Calculated results with some random noise added

crystal, symmetry, system, functional, binding energy associated with Ca_Zr(-2) + Ca_Zr(-2) → Ca_Zr–Ca_Zr(-4) [eV]
monoclinic ZrO2, P21/c, Ca on Zr's site next to Ca on Zr's site, approximate HSE06, -0.45